Surrogate-model predictions

YPtSb(110) [F-43m] covered by Tm(0001) [P6_3/mmc]; ML-estimated r2SCAN+rVV10 (remark: this method failed a lab check: work of separation); interfacial work of separation: 2.6 J/m^2
Li(110) [Im-3m] covered by Mo3B2(110) [P4/mbm]; ML-estimated r2SCAN+rVV10; interfacial work of separation: 2.8 J/m^2
Pm-3m NbRh3(100) on Cm InGa3N4(010) [wurtzite (11-20)]; ML-estimated r2SCAN+rVV10 (remark: this method failed a lab check: work of separation); interfacial work of separation: 4 J/m^2
Mg(10-11) [P6_3/mmc] covered by Tb(0001) [P6_3/mmc]; ML-estimated r2SCAN+rVV10; interfacial work of separation: 1.9 J/m^2
Hf2Ge(211) [I4/mcm] covered by Ni3Si(110) [Pm-3m]; ML-estimated r2SCAN+rVV10; interfacial work of separation: 4.4 J/m^2
BN(110) [F-43m] covered by TaS2(0001) [P6_3/mmc]; ML-estimated r2SCAN+rVV10 (remark: this method failed a lab check: work of separation); interfacial work of separation: 0.3 J/m^2
SmSI(0001) [R-3m] covered by TiSi2(021) [Cmcm]; ML-estimated r2SCAN+rVV10 (remark: this method failed a lab check: work of separation); interfacial work of separation: 0.2 J/m^2
R-3m PtCoO2(0001) on Fm-3m Rh(110); ML-estimated r2SCAN+rVV10; interfacial work of separation: 5.3 J/m^2